Estimates for ideal, clean interfaces

Compound  Method  Remark  Result
Ba(110) on BN(110) (zinc blende structure)  ML-estimated r²SCAN+rVV10  this method failed its lab check  interfacial cleavage energy 1.34 J m-2
PtCoO2 (0001) [R-3m]/TiRu (111) [Pm-3m] junction  ML-estimated r²SCAN+rVV10  -  work of separation (WoS) 6.2 J m-2
CuAu (101) bonded to KCl (110)  ML-estimated r²SCAN+rVV10  this method failed a lab check: a work of adhesion's change between two substrates  interfacial cleavage energy 0.49 J m-2
Cu3Au (111) [Pm-3m]/ZrB2 (10-11) [P6/mmm] junction  ML-estimated r²SCAN+rVV10  -  work of separation (WoS) 3.17 J m-2
CaGa2As2 (11-20) [R-3m]/LiZnP (110) [F-43m] junction  ML-estimated r²SCAN+rVV10  -  work of separation (WoS) 0.87 J m-2
Ti3InN (110) [Pm-3m]/PrMg (100) [Pm-3m] junction  ML-estimated r²SCAN+rVV10  -  work of separation (WoS) 2.62 J m-2
SrPd5 (11-21) [P6/mmm]/Ta2C (0001) [P-3m1] junction  ML-estimated r²SCAN+rVV10  -  work of separation (WoS) 4.36 J m-2
Cmcm ScGe(111) on Pcca BiGaO3(001)  ML-estimated r²SCAN+rVV10  this method failed a lab check: work of separation  work of separation (WoS) 1.3 J m-2
Si (111) [Fd-3m]/Nd2O3 (01-11) [P-3m1] junction  ML-estimated r²SCAN+rVV10  -  work of separation (WoS) 2 J m-2
Cr3Si (110) [Pm-3n]/Sc3InN (110) [Pm-3m] junction  ML-estimated r²SCAN+rVV10  -  work of separation (WoS) 3.9 J m-2
InTe (111) [Fm-3m]/CoSi2 (111) [Fm-3m] junction  ML-estimated r²SCAN+rVV10  -  work of separation (WoS) 1.32 J m-2
Rh (111) bonded to ZrN (110)  ML-estimated r²SCAN+rVV10  this method has passed no lab check, and failed one on pairs that react  interfacial cleavage energy 4.14 J m-2